Machine-learning estimates for materials that may not exist (not simulated directly).

According to ML-HSE06, Bi$_{6}$CoIn$_{2}$O$_{18}$ (Pnnm) has an estimated E$_{gap}$ of 0.04 eV.

According to ML-r²SCAN, NaTiSiO$_{7}$P (P2$_{1}$) has an enthalpy of formation of -2.85 eV atom⁻¹.

At the ML-r2SCAN with HSE06 band edges level, Au$_{2}$Pb in contact with AlN(000$\bar{1}$) (remark: this method failed a lab check) shows an electron barrier height of 3.73 eV.

According to ML-r2SCAN+rVV10, a-HfO$_{2}$–La$_{2}$O$_{3}$–ZnO (71.6 mol% HfO$_{2}$, 13.6 mol% La$_{2}$O$_{3}$, 14.8 mol% ZnO) (remark: a learned potential made the glass) has a per-atom formation energy of -3.56 eV atom⁻¹.

According to ML-r2SCAN+rVV10, a Fe$_{2}$ZrLu$_{2}$(11$\bar{2}$0) slab (P$\bar{3}$m1) has a surface energy of 1.56 J m-2.

At the ML-r2SCAN+rVV10 level, a PdCoO$_{2}$(01$\bar{1}$2) [R$\bar{3}$m]/ZrMo$_{2}$(110) [Fd$\bar{3}$m] junction, coincidence cell 2 (remark: this method failed a lab check) shows an ideal work of separation (W$_{sep}$) of 3.82 J m-2.

At the ML-HSE06 level, ordered ZnSe$_{0.5}$S$_{0.5}$ (P3m1) shows an estimated E$_{gap}$ of 2.68 eV.

According to ML-r²SCAN, Tl$_{3}$Mg$_{4}$ (I$\bar{4}$3d) has an estimated E$_{gap}$ of 0.00 eV.

According to ML-r2SCAN with HSE06's shift, a-PbO–SiO$_{2}$–HfO$_{2}$–TeO$_{2}$ (33 mol% PbO, 31 mol% SiO$_{2}$, 19 mol% HfO$_{2}$, 17 mol% TeO$_{2}$) (remark: a learned potential made the glass; this method failed a lab check) has an estimated Tauc gap of 3.96 eV.

According to ML-r2SCAN+rVV10 with HSE06 band edges, Tl(10$\bar{1}$0) [P6$_{3}$/mmc]/LaP(100) [Fm$\bar{3}$m], coincidence cell 2 (remark: this method failed a lab check) has an electron barrier height of -0.41 eV.

At the ML model of the study of adsorption in HSE06 (starting from r2SCAN's structures) level, a Ni$_{8}$Mg$_{5}$B$_{6}$C$_{7}$(001) slab (I4/mmm) shows a HSE06 adsorption energy of CO of -0.67 eV.

At the ML-r2SCAN+rVV10 level, P42/mnm IrO2(101) on P-62m NaO(10-10) (remark: this method failed a lab check) shows an ideal work of separation (W$_{sep}$) of 1.92 J m-2.

According to ML-r2SCAN+U, SnCoNiF$_{6}$ (P312) has an effective hole mass of 1.83 m₀.

At the ML-r²SCAN level, kappa-phase CoMo$_{4}$Hf$_{9}$ shows an unscreened plasma frequency of 1.91 eV.

According to ML-r²SCAN, Sc$_{9}$SbC$_{3}$NO$_{2}$ (P$\bar{4}$m2) has an unscreened plasma frequency of 2.52 eV.

At the ML-r²SCAN level, Sc$_{2}$YIO$_{8}$ (P2) shows a shear modulus of elasticity of 66 GPa.